According to ML-r²SCAN, Ta2NiGe (P-1) has a G of 88 GPa.